Output of a DFT surrogate for known or invented materials.

## Li3Mn2TiS6 (space group Pm, #6)
ML-DFT-r2SCAN results
lowest plasmon energy: 9 eV

## Mg2Cu2NiIrPt2 (space group P-31m)
ML-DFT-r2SCAN results
lowest plasmon energy: 17 eV

## CaPdCu11 (space group C2/m, #12)
ML-DFT-r2SCAN results
lowest plasmon energy: 8 eV

## Nd2Pd3As5 (space group Ibam, #72)
ML-DFT-r2SCAN results
lowest plasmon energy: 16 eV

## Zn2Ir3Ru3 (space group Pm-3m, #221)
ML-DFT-r2SCAN results
lowest plasmon energy: 17 eV

## Sc6C4Bi (space group Cmcm)
ML-DFT-r2SCAN results
lowest plasmon energy: 14 eV

## Ca4LaAl5 (space group R-3m, #166)
ML-DFT-r2SCAN results
lowest plasmon energy: 12 eV

## LaMg9Ni3 (space group C2/m, #12)
ML-DFT-r2SCAN results
lowest plasmon energy: 12 eV

## Mg4Pt7Ge6 (space group Im-3m)
ML-DFT-r2SCAN results
lowest plasmon energy: 18 eV

## Pt4AuGa4 (space group I4/mmm)
ML-DFT-r2SCAN results
lowest plasmon energy: 15 eV

## Ba4Ga2Ni7Rh7 (space group Amm2, #38)
ML-DFT-r2SCAN results
lowest plasmon energy: 10 eV

## LaNbSiAu (space group Pmmn, #59)
ML-DFT-r2SCAN results
lowest plasmon energy: 14 eV

## YIrGe2 (space group Immm, #71)
ML-DFT-r2SCAN results
lowest plasmon energy: 18 eV

## YPdAl (space group Imma, #74)
ML-DFT-r2SCAN results
lowest plasmon energy: 14 eV

## Ir2ZnSn4 (space group R-3m, #166)
ML-DFT-r2SCAN results
lowest plasmon energy: 15 eV

## TiVCAs (space group P6_3mc, #186)
ML-DFT-r2SCAN results
lowest plasmon energy: 21 eV

## Y4Mg4GaHgPt7Au7 (space group R3m, #160)
ML-DFT-r2SCAN results
lowest plasmon energy: 12 eV

## Pd4MgTi3 (space group P4/mmm, #123)
ML-DFT-r2SCAN results
lowest plasmon energy: 11 eV

## Hf2Zr13 (space group P-1, #2)
ML-DFT-r2SCAN results
lowest plasmon energy: 11 eV

## SmRh2C2 (space group I4/mmm, #139)
ML-DFT-r2SCAN results
lowest plasmon energy: 12 eV

## Ba3SrSc8Pd2Pt6 (space group P-3m1, #164)
ML-DFT-r2SCAN results
lowest plasmon energy: 10 eV

## Nb20Ga3ReB8 (space group C2/m)
ML-DFT-r2SCAN results
lowest plasmon energy: 21 eV

## BaZn9Pd3 (space group C2/m, #12)
ML-DFT-r2SCAN results
lowest plasmon energy: 11 eV

## Zn8MnAl6 (space group P1)
ML-DFT-r2SCAN results
lowest plasmon energy: 14 eV

## Ca2NiGe2 (space group C2/m)
ML-DFT-r2SCAN results
lowest plasmon energy: 14 eV

## LaPdPt2 (space group R-3m)
ML-DFT-r2SCAN results
lowest plasmon energy: 11 eV

## Na3Mg21V4In4Ni4 (space group Cmcm)
ML-DFT-r2SCAN results
lowest plasmon energy: 12 eV

## Lu2Fe3Ge (space group P6_3/mmc, #194)
ML-DFT-r2SCAN results
lowest plasmon energy: 17 eV

## HoZr3Al8 (space group R3m, #160)
ML-DFT-r2SCAN results
lowest plasmon energy: 16 eV

## BaCu2As2 (space group P2_1/m, #11)
ML-DFT-r2SCAN results
lowest plasmon energy: 13 eV

## PdCu4As2 (space group P42/mnm)
ML-DFT-r2SCAN results
lowest plasmon energy: 17 eV

## Sr3Ag2Ga4 (space group C2/m, #12)
ML-DFT-r2SCAN results
lowest plasmon energy: 11 eV